Estimates for ideal, clean interfaces

Task: estimate the estimated r2SCAN+rVV10 result for I4/mmm Gd2BiO2(001) on Cmcm LaRh(010).
Answer: work per unit area to separate the interface into two free surfaces 1.76 J/m²

Task: estimate the estimated r2SCAN+rVV10 result for P6/mmm TiB2(0001) on P63mc BeO(10-10) (remark: this method failed a lab check: work of separation).
Answer: work per unit area to separate the interface into two free surfaces 1.98 J/m²

Q: What does estimated r2SCAN+rVV10 give for the HoTl (110)/TaON (100) interface (remark: this method failed a lab check: work of separation)?
A: The work per unit area to separate the interface into two free surfaces is 1.93 J/m².

Q: What does estimated r2SCAN+rVV10 give for Sc-ended ScB2 (0001) covered by Pd (111) (remark: this method has passed no lab check, and failed one on pairs that react)?
A: The reversible work per unit area to separate the interface into two free surfaces is 5 J/m².

Q: What does estimated r2SCAN+rVV10 give for the Ru (10-10)/Cs2O (0001) interface (remark: this method failed a lab check: work of separation)?
A: The work per unit area to separate the interface into two free surfaces is 0.9 J/m².

Task: estimate the estimated r2SCAN+rVV10 result for F-43m InAs(111)A on R-3m Bi4Te3(10-14).
Answer: work per unit area to separate the interface into two free surfaces 0.95 J/m²

Q: What does estimated r2SCAN+rVV10 give for the V2B3 (010)/ZrH2 (101) interface?
A: The work per unit area to separate the interface into two free surfaces is 3.57 J/m².

Task: estimate the estimated r2SCAN+rVV10 result for the NiSi2 (111)/TaNi3 (001) interface.
Answer: work per unit area to separate the interface into two free surfaces 3.75 J/m²

Task: estimate the estimated r2SCAN+rVV10 result for the Bi2Te2S (0001)/BaMg2P2 (0001) interface.
Answer: work per unit area to separate the interface into two free surfaces 0.58 J/m²

Task: estimate the estimated r2SCAN+rVV10 result for the SiC (110) [F-43m]/CeO2 (110) interface.
Answer: work per unit area to separate the interface into two free surfaces 2.05 J/m²

Q: What does estimated r2SCAN+rVV10 give for the TiN (100)/LaMg2 (100) interface?
A: The work per unit area to separate the interface into two free surfaces is 1.88 J/m².

Task: estimate the estimated r2SCAN+rVV10 result for Im-3m W(100) on P63mc CuI(10-10) (remark: this method failed a lab check: work of separation).
Answer: work per unit area to separate the interface into two free surfaces 2.29 J/m²

Q: What does estimated r2SCAN+rVV10 give for the Ti4O5 (100)/CaBr2 (110) interface (remark: this method failed a lab check: work of separation)?
A: The work per unit area to separate the interface into two free surfaces is 0.74 J/m².

Task: estimate the estimated r2SCAN+rVV10 result for P42/mnm RuO2(110) on P4132 Mo3Al2C(100).
Answer: work per unit area to separate the interface into two free surfaces 3.6 J/m²

Q: What does estimated r2SCAN+rVV10 give for the Rh2P (111)/Lu (10-10) interface?
A: The work per unit area to separate the interface into two free surfaces is 3.64 J/m².

Task: estimate the estimated r2SCAN+rVV10 result for the Ti2AlC (0001)/YMg (111) interface.
Answer: work per unit area to separate the interface into two free surfaces 2.81 J/m²

Q: What does estimated r2SCAN+rVV10 give for the NiSb (10-10)/Ca2ZnN2 (110) interface (remark: this method failed a lab check: work of separation)?
A: The work per unit area to separate the interface into two free surfaces is 0.77 J/m².

Task: estimate the estimated r2SCAN+rVV10 result for the Bi4Se3 (0001)/BP (111)B interface (remark: this method failed a lab check: work of separation).
Answer: work per unit area to separate the interface into two free surfaces 0.65 J/m²

Q: What does estimated r2SCAN+rVV10 give for the HfGe2 (001)/MnIr (110) interface?
A: The work per unit area to separate the interface into two free surfaces is 3.71 J/m².

Task: estimate the estimated r2SCAN+rVV10 result for P4mm BaTiO3(110) on Fm-3m NaCl(100).
Answer: work per unit area to separate the interface into two free surfaces 0.51 J/m²

Task: estimate the estimated r2SCAN+rVV10 result for the MnPS3 (001)/AuI (001) interface.
Answer: work per unit area to separate the interface into two free surfaces 0.22 J/m²

Task: estimate the estimated r2SCAN+rVV10 result for the CoAl (110)/Pt2Si (101) interface.
Answer: work per unit area to separate the interface into two free surfaces 3.11 J/m²

Task: estimate the estimated r2SCAN+rVV10 result for the HfRu (111)/TiCoSb (110) interface (remark: this method failed a lab check: work of separation).
Answer: work per unit area to separate the interface into two free surfaces 3.55 J/m²

Q: What does estimated r2SCAN+rVV10 give for Pa-3 PdAs2(110) on Pm-3m TiTc(100)?
A: The work per unit area to separate the interface into two free surfaces is 3.6 J/m².

Task: estimate the estimated r2SCAN+rVV10 result for the Al (100)/NbGa3 (101) interface.
Answer: work per unit area to separate the interface into two free surfaces 2.47 J/m²

Q: What does estimated r2SCAN+rVV10 give for the NbB (111)/CaSO4 (001) interface (remark: this method failed a lab check: work of separation)?
A: The work per unit area to separate the interface into two free surfaces is 0.82 J/m².

Q: What does estimated r2SCAN+rVV10 give for Fm-3m DyH2(110) on Pm-3m CoAl(100)?
A: The work per unit area to separate the interface into two free surfaces is 2.97 J/m².

Q: What does estimated r2SCAN+rVV10 give for the YbHg (100)/Zr3GeO8 (001) interface (remark: this method failed a lab check: work of separation)?
A: The work per unit area to separate the interface into two free surfaces is 3.39 J/m².

Q: What does estimated r2SCAN+rVV10 give for the Ta5N6 (10-10)/HfGe2 (010) interface?
A: The work per unit area to separate the interface into two free surfaces is 3.8 J/m².

Task: estimate the estimated r2SCAN+rVV10 result for the Be (10-10)/NbAs (103) interface.
Answer: work per unit area to separate the interface into two free surfaces 2.06 J/m²

Task: estimate the estimated r2SCAN+rVV10 result for the Zr3Te (110)/BaWO4 (001) interface (remark: this method failed a lab check: work of separation).
Answer: work per unit area to separate the interface into two free surfaces 1.39 J/m²

Task: estimate the estimated r2SCAN+rVV10 result for the V3Sb (100)/Co2B (110) interface.
Answer: work per unit area to separate the interface into two free surfaces 4.93 J/m²